Within ML-r2SCAN+rVV10, Al5CuS8 (No. 22) (temperature: 300) is found to have a direction-averaged phonon thermal conductivity of the isotopically pure crystal at 300 K from the Boltzmann transport equation with r2SCAN of 7.5 W/m-K.